Estimates for ideal, clean interfaces

Q: What does ML-estimated r²SCAN+rVV10 give for Sb(0001) on a TaS₂(0001) substrate?
A: The ideal work of separation (W_sep) is 0.44 J/m2.

Q: What does ML-estimated r²SCAN+rVV10 give for Ti(0001) on an YGe(111) substrate?
A: The ideal work of separation (W_sep) is 2.87 J/m2.

Q: What does ML-estimated r²SCAN+rVV10 give for Pt₂B(10-10) on a FeNi₃(111) substrate?
A: The ideal work of separation (W_sep) is 3.98 J/m2.

Task: estimate the ML-estimated r²SCAN+rVV10 result for BaMoO₄(001) on a PdS₂(001) substrate.
Answer: ideal work of separation (W_sep) 0.47 J/m2

Q: What does ML-estimated r²SCAN+rVV10 give for PtTe(0001) on a SrMg₂Sb₂(0001) substrate (remark: this method failed a lab check: work of separation)?
A: The ideal work of separation (W_sep) is 0.62 J/m2.

Q: What does ML-estimated r²SCAN+rVV10 give for I4/mmm Y2BiO2(001) on P-1 CaGe2O5(010) (remark: this method failed a lab check: work of separation)?
A: The ideal work of separation (W_sep) is 1.33 J/m2.

Q: What does ML-estimated r²SCAN+rVV10 give for BaMoO₃(100) on a Cu₃NbS₄(110) substrate (remark: this method failed a lab check: work of separation)?
A: The ideal work of separation (W_sep) is 0.83 J/m2.

Q: What does ML-estimated r²SCAN+rVV10 give for P63/mmc Ti2AlC(0001) on Pm-3m ThTe(111)?
A: The ideal work of separation (W_sep) is 2.61 J/m2.

Q: What does ML-estimated r²SCAN+rVV10 give for Fm-3m LaTe(100) on P63/mmc Ti3AlC2(0001)?
A: The ideal work of separation (W_sep) is 1.92 J/m2.

Task: estimate the ML-estimated r²SCAN+rVV10 result for Rh(001)/SrO(110) (rock salt structure) (remark: this method failed a lab check: a work of adhesion's change between two substrates).
Answer: separation work 1.72 J/m2

Q: What does ML-estimated r²SCAN+rVV10 give for Cr₃Si(111) on a Ta₅B₆(010) substrate?
A: The ideal work of separation (W_sep) is 5.49 J/m2.

Q: What does ML-estimated r²SCAN+rVV10 give for LaSn₃(110) on a RbTmS₂(0001) substrate (remark: this method failed a lab check: work of separation)?
A: The ideal work of separation (W_sep) is 0.38 J/m2.

Task: estimate the ML-estimated r²SCAN+rVV10 result for Fm-3m TiC(100) on I4/mmm Ba2SnO4(001) (remark: this method failed a lab check: work of separation).
Answer: ideal work of separation (W_sep) 0.9 J/m2

Q: What does ML-estimated r²SCAN+rVV10 give for Zr₂Ni(101) on a Lu₂SiO₅(20-1) substrate (remark: this method failed a lab check: work of separation)?
A: The ideal work of separation (W_sep) is 1.79 J/m2.

Q: What does ML-estimated r²SCAN+rVV10 give for IrO₂(101) on a GdSb(100) substrate?
A: The ideal work of separation (W_sep) is 2.93 J/m2.

Task: estimate the ML-estimated r²SCAN+rVV10 result for BeO(11-20) on a CaMg₂Bi₂(10-11) substrate.
Answer: ideal work of separation (W_sep) 0.39 J/m2